| Formula | Symmetry | System | Theory | Remark | Result |
|---|---|---|---|---|---|
| orthorhombic Mo1 Ni2 | Immm | (001) face | ML-DFT (r2SCAN) | - | work function 5.1 eV |
| tetragonal Be1 S2 Zn1 | P-4m2 | S on the Zn site | ML-hybrid DFT (HSE06) | further charges may be stable | transition level above valence band (+1/0) 0.8 eV |
| SrHfO3/NaTa0.5Sb0.5O3 heterostructure (substrate: PbTiO3(001)) | - | - | an ML model of a dielectric-dependent hybrid with spin–orbit coupling | this method failed a lab check | hole barrier from the first layer into the second 0.2 eV |
| monoclinic As2 Hg1 Li4 P2 Zn1 | P21 | - | ML-r²SCAN+rVV10 | - | hole mass 0.5 m_e |
| Ag3AsSe3(11-20) on a NaN3(01-12) substrate | - | - | ML-r²SCAN+rVV10 with HSE06 band edges | - | valence offset (film less substrate) 1.7 eV |
| amorphous In46Y34Zn20 oxide | - | - | ML-DFT (r2SCAN) | a learned potential made the glass | static dielectric constant 17 |
| monoclinic MgSO4·H2O | C2/c | Al-on-Mg substitution | ML-r²SCAN with HSE06 band edges | further charges may be stable | transition level above valence band (+1/0) 6.0 eV |
| monoclinic Ag2 Pt1 | C2/m | (001) face | ML-DFT (r2SCAN) | - | surface energy 1.1 J/m2 |
| monoclinic Ca2 O4 Si1 | P21/m | (017) face | ML-DFT (r2SCAN) | - | ionization energy 5.2 eV |
| amorphous Al95Ge3La2 oxide | - | - | ML-DFT (r2SCAN) | a learned potential made the glass | static dielectric constant 9 |
| amorphous SiO2/HfO2 gate stack with 50% Al–50% U oxide dipole layer | - | - | ML-DFT (r2SCAN) | a learned potential made the glass; this method failed a lab check; the HfO2 is largely crystalline | threshold shift -0.01 V |
| KScZrO4 | P-421m | - | ML-r²SCAN+rVV10 | - | hole mass 3.1 m_e |